compound	space group	theory	resistivity times mean free path along worst axis [×10⁻¹⁶ Ω m²]
MgRh₃	Cmcm	ML-DFT-r2SCAN	16.3
Cu3Sn	Cmcm	ML-DFT-r2SCAN	13.3
ScMoAlC	P3̄m1	ML-DFT-r2SCAN	60
Ta₂Zn₂GaAg₉	P1̄	ML-DFT-r2SCAN	22.9
Ca₂FeRhO₆	P2₁/c	ML-DFT-r2SCAN	55
Mg₂Pd₄CuSb₃	P1̄	ML-DFT-r2SCAN	22.7
Sc₃SiPt₂	P4/mmm	ML-DFT-r2SCAN	21.4
Ba8Sb5Se	I-4	ML-r2SCAN+rVV10	66
CaHfNi₂Al₄	Amm2	ML-DFT-r2SCAN	31.9
Zn₆AgAl	P4/mmm	ML-DFT-r2SCAN	8.7
La2GaPd2Zn3	Cmmm	ML-DFT-r2SCAN	27.0
La6IrPt4Rh	P422	ML-DFT-r2SCAN	21.3
YCo₄Zn	P6̄m2	ML-DFT-r2SCAN	13.4
ScNi₂RuB	P4/mmm	ML-DFT-r2SCAN	105
Zr₂Zn₃Sn	Fmmm	ML-DFT-r2SCAN	37.0
TaCoIn₄	P4/mmm	ML-DFT-r2SCAN	52
Sr₈MgNi₂	Immm	ML-DFT-r2SCAN	48.4
PaPt₂In	Pm	ML-DFT-r2SCAN	27.1
Y₂Pd₄CuAl₃	P4̄m2	ML-DFT-r2SCAN	21.1
Zr4TiPd	P4/mcc	ML-DFT-r2SCAN	24.4
NaSr₂Ga₄Pd₂	Cmcm	ML-DFT-r2SCAN	38.0
La₄CuTa₂Ga	Amm2	ML-DFT-r2SCAN	35.3
Ti₈AlZn₁₆Ga₈Ru₇	P1̄	ML-DFT-r2SCAN	45.3
La₆Au₂N	P2₁/c	ML-DFT-r2SCAN	41.0
Hf4C3	C2/m	ML-DFT-r2SCAN	26.5
N₃ZnAs₂	Cmc2₁	ML-DFT-r2SCAN	172
La₂Ir₃AlSi₄	P4̄m2	ML-DFT-r2SCAN	41.8
Ce₆Y₃Ta₆N₁₁	Immm	ML-DFT-r2SCAN	43.5
Mn₃N₂	R3̄m	ML-DFT-r2SCAN	36.9
YGeAs₅Ir₅Pt₁₂	P2/m	ML-DFT-r2SCAN	33.4
Ni₂Au₆Pt	C2/m	ML-DFT-r2SCAN	16.2
Ti₆Cr₅Ir	P3̄m1	ML-DFT-r2SCAN	14.7